Machine-learning estimates, not calculations

Formula  Theory  Work of separation per unit area [J/m2]
hexagonal aluminum diboride (101̄2) deposited on orthorhombic Ir₃Si₄(100)  ML-estimated r²SCAN+rVV10  2.3